## Ca4NiIn3 (P21/m)
ML-r2SCAN results
bare plasma frequency ω_pl: 3.26 eV

## amorphous As0.37Ta0.33Te0.22P0.08
ML-r2SCAN+rVV10 results
remark: a learned potential made the glass
modulus of elasticity: 58 GPa

## Sc(0001)/1L-BiOCl junction
ML-r2SCAN+rVV10 with HSE06 band edges results
remark: this method failed a lab check
n-type Schottky barrier: 0.40 eV

## GeC (germanium carbide) (P63mc, #186)
ML-r2SCAN, averaged at 300 K, over all directions results
avg. m_h*: 0.84 m0

## VTe2/1L-Bi2Se3 junction
ML-r2SCAN+rVV10 results
work of adhesion W_adh for rigid separation: 0.26 J/m²

## Nd3ScO6 (neodymium scandium oxide) (P2/c, #13)
ML-r2SCAN results
electronic dielectric permittivity ε_el (r2SCAN meta-GGA): 4.24

## fcc nickel, isolated Sn solute atom
ML-r2SCAN results
heat of solution ΔH_sol from the pure element: 0.05 eV

## Al1 B1 Mn1 O5 (P-1, #2)
ML-r2SCAN+U and HSE06 results
static dielectric constant κ: 11.9

## YAsO4 (yttrium arsenate) (I41/amd, #141), substitutional tin on the arsenic site
ML-r2SCAN with HSE06 band edges results
remark: further charges may be stable
(0/-) acceptor level above the valence band: 1.96 eV

## Co3Ir/a-ZrO2 stack
ML-r2SCAN results
remark: a learned potential made the glass
work of adhesion W_ad for rigid separation: 2.12 J/m²

## ScC2 (scandium carbide) (I41/amd, #141)
ML-r2SCAN results
bare plasma frequency ω_pl: 6.17 eV

## Li7Ba2CuN4 (lithium barium copper nitride) (R3, #146)
ML-r2SCAN results
remark: without LO-TO splitting
maximum zone-center phonon frequency (no LO-TO splitting): 676 cm^-1

## Ca2AuGa4Ge3 (calcium gold gallium germanide) (P-4m2, #115), neutral gold monovacancy, Au-rich
ML-r2SCAN results
ΔE_f: 0.58 eV

## As1 Ca1 O5 Sc1 (C2/c, #15), (001) surface, from the bulk band edges
ML-HSE06 results
ionization potential (IP): 7.37 eV

## NbSi2 on ZnO(10-10)
ML-r2SCAN results
interfacial energy σ: 1.26 J/m²

## film of bcc W(100) on LaSe(100)
ML-r2SCAN+rVV10 results
remark: this method failed a lab check
work of interfacial separation: 2.30 J/m²

## MoCrRh5Pt (Pm)
ML-r2SCAN results
resistivity ρ at 300 K: 30.3 μΩ·cm

## AgScF4 (silver scandium fluoride) (Cmmm, #65)
ML-r2SCAN results
m_e*: 0.68 m0

## Sn(101)/1L-PdSe2 junction
ML-r2SCAN+rVV10 results
work of adhesion W_adh for rigid separation: 0.57 J/m²

## a-LaLuO3 on 1L-WSe2
ML-r2SCAN with hybrid band edges results
remark: a learned potential made the glass; this method failed a lab check
conduction band offset (CBO, LaLuO3 minus WSe2): 2.97 eV

## CaPt2S3 (P41212)
ML-r2SCAN results
formation energy: -1.07 eV per atom

## Y3MoN5 (yttrium molybdenum nitride) (P-1, #2), hydrogen interstitial defect
ML-DD-RSH-CAM results
remark: further charges may be stable
(+/0) donor level above the valence band: 2.11 eV

## crystalline WMoC2/a-ZrO2 stack
ML-r2SCAN results
remark: a learned potential made the glass
work of adhesion W_ad for rigid separation: 1.55 J/m²

## CuHg8Ba3S12 (copper mercury barium sulfide) (P1, #1)
ML-r2SCAN+rVV10 results
rigidity modulus: 13.3 GPa

## Pd2Cu2Sb (palladium copper antimonide) (R-3m, #166), antimony vacancy hopping, path: the easiest
ML-r2SCAN on a learned potential's paths results
migration barrier E_m: 0.86 eV

## P212121 Ag2GeO3(001) on F-43m ZnTe(110)
ML-r2SCAN+rVV10 with HSE06 band edges results
VBO (Ag2GeO3 relative to ZnTe): -0.86 eV

## InxGa1−xP (x = 0.125)–In0.125Al0.875As0.5P0.5 heterointerface, pseudomorphic on GaAs(001)
ML-HSE06+SOC results
remark: this method failed a lab check
CBO (In0.125Al0.875As0.5P0.5 relative to In0.125Ga0.875P): -0.14 eV

## Pnma Co2Si(001) on Pm-3n Mo3Ga(111)
ML-r2SCAN+rVV10 results
remark: this method failed a lab check
work of interfacial separation: 5.01 J/m²

## Cs7Zn2FeBr13 (cesium zinc iron bromide) (Pnma, #62)
ML-r2SCAN+U+rVV10 results
hole effective mass m_h*: 25.5 m0

## Ti3TaGa2C2 (titanium tantalum gallium carbide) (P3m1, #156)
ML-r2SCAN results
bare plasma frequency ω_pl: 3.47 eV

## amorphous Hf55Al30Ba15 oxynitride with 45% N
ML-r2SCAN+rVV10 results
remark: a learned potential made the glass
modulus of elasticity: 121 GPa

## ScZr3Mo8 intermetallic (R3m, #160)
ML-r2SCAN results
rigidity modulus: 63 GPa